{"formula": "amorphous As28Sb10Te62", "xc": "ML-r2SCAN+D3", "remark": "a learned potential made the glass", "formation energy [eV per atom]": 0.09}
{"formula": "non-crystalline 45.2Al2O3–41.3SiO2–9.5Y2O3–4Sc2O3 (mol%)", "xc": "ML-r2SCAN", "remark": "a learned potential made the glass", "formation energy [eV per atom]": -3.19}
{"formula": "amorphous Si70La25Ta5 oxide", "xc": "ML-r2SCAN", "remark": "a learned potential made the glass", "formation energy [eV per atom]": -3.12}
{"formula": "amorphous Si68Ta16Y16 oxide", "xc": "ML-r2SCAN", "remark": "a learned potential made the glass", "formation energy [eV per atom]": -3.05}
{"formula": "non-crystalline 90.1MgO–9.9Ga2O3 (mol%)", "xc": "ML-r2SCAN", "remark": "a learned potential made the glass", "formation energy [eV per atom]": -2.61}
{"formula": "non-crystalline As32Ge14Te54", "xc": "ML-r2SCAN+D3", "remark": "a learned potential made the glass", "formation energy [eV per atom]": 0.10}
{"formula": "amorphous Si64La36 oxynitride with 6% N", "xc": "ML-r2SCAN", "remark": "a learned potential made the glass", "formation energy [eV per atom]": -3.11}
{"formula": "non-crystalline Ge35Sn7Si10Te28S20", "xc": "ML-r2SCAN+D3", "remark": "a learned potential made the glass", "formation energy [eV per atom]": -0.09}
{"formula": "non-crystalline Al0.67La0.33O0.782N0.479", "xc": "ML-r2SCAN", "remark": "a learned potential made the glass", "formation energy [eV per atom]": -2.52}
{"formula": "non-crystalline 31.9La2O3–55.1SiO2–13Al2O3 (mol%)", "xc": "ML-r2SCAN", "remark": "a learned potential made the glass", "formation energy [eV per atom]": -3.37}
{"formula": "non-crystalline 56.1SiO2–25.9Al2O3–18Ta2O5 (mol%)", "xc": "ML-r2SCAN", "remark": "a learned potential made the glass", "formation energy [eV per atom]": -2.97}
{"formula": "non-crystalline Si24Te61S15", "xc": "ML-r2SCAN+D3", "remark": "a learned potential made the glass", "formation energy [eV per atom]": -0.11}
{"formula": "non-crystalline Si0.56Sr0.24Ti0.11Sc0.09O1.378N0.224", "xc": "ML-r2SCAN", "remark": "a learned potential made the glass", "formation energy [eV per atom]": -2.87}
{"formula": "amorphous Ge82In18 oxynitride with 33% N", "xc": "ML-r2SCAN", "remark": "a learned potential made the glass", "formation energy [eV per atom]": -1.54}
{"formula": "non-crystalline Ge44S36Si20", "xc": "ML-r2SCAN+D3", "remark": "a learned potential made the glass", "formation energy [eV per atom]": -0.18}
{"formula": "amorphous silicon yttrium oxynitride (Y/(Si+Y) = 0.11, N/(N+O) = 0.3)", "xc": "ML-r2SCAN", "remark": "a learned potential made the glass", "formation energy [eV per atom]": -2.35}
{"formula": "non-crystalline 27.7La2O3–26.2Al2O3–46.2SiO2 (mol%)", "xc": "ML-r2SCAN", "remark": "a learned potential made the glass", "formation energy [eV per atom]": -3.32}
{"formula": "amorphous As68Al32 oxide", "xc": "ML-r2SCAN", "remark": "a learned potential made the glass", "formation energy [eV per atom]": -2.27}
{"formula": "non-crystalline As44Ge14Se28S14", "xc": "ML-r2SCAN+D3", "remark": "a learned potential made the glass", "formation energy [eV per atom]": -0.04}
{"formula": "non-crystalline Ge32Sb20Te48", "xc": "ML-r2SCAN+D3", "remark": "a learned potential made the glass", "formation energy [eV per atom]": 0.05}
{"formula": "amorphous Ta42Sr32Si26 oxide", "xc": "ML-r2SCAN", "remark": "a learned potential made the glass", "formation energy [eV per atom]": -3.11}
{"formula": "non-crystalline Ge25Te75", "xc": "ML-r2SCAN+D3", "remark": "a learned potential made the glass", "formation energy [eV per atom]": 0.08}
{"formula": "non-crystalline Ge31Ga13Al7Se49", "xc": "ML-r2SCAN+D3", "remark": "a learned potential made the glass", "formation energy [eV per atom]": -0.32}
{"formula": "non-crystalline Si0.69Al0.29Sc0.02O1.021N0.55", "xc": "ML-r2SCAN", "remark": "a learned potential made the glass", "formation energy [eV per atom]": -2.24}
{"formula": "amorphous Te27Se73", "xc": "ML-r2SCAN+D3", "remark": "a learned potential made the glass", "formation energy [eV per atom]": 0.08}
{"formula": "amorphous Si72Y28 oxide", "xc": "ML-r2SCAN", "remark": "a learned potential made the glass", "formation energy [eV per atom]": -3.15}
{"formula": "amorphous Ge49Ga17Te34", "xc": "ML-r2SCAN+D3", "remark": "a learned potential made the glass", "formation energy [eV per atom]": -0.07}
{"formula": "non-crystalline As17Te42Se41", "xc": "ML-r2SCAN+D3", "remark": "a learned potential made the glass", "formation energy [eV per atom]": 0.06}
{"formula": "amorphous Ge51Te49", "xc": "ML-r2SCAN+D3", "remark": "a learned potential made the glass", "formation energy [eV per atom]": 0.05}
{"formula": "amorphous As37Ga11S52", "xc": "ML-r2SCAN+D3", "remark": "a learned potential made the glass", "formation energy [eV per atom]": -0.20}
{"formula": "non-crystalline 50MgO–31SiO2–19SrO (mol%)", "xc": "ML-r2SCAN", "remark": "a learned potential made the glass", "formation energy [eV per atom]": -3.01}
{"formula": "non-crystalline 42.9Al2O3–34.3SiO2–22.9TiO2 (mol%)", "xc": "ML-r2SCAN", "remark": "a learned potential made the glass", "formation energy [eV per atom]": -3.07}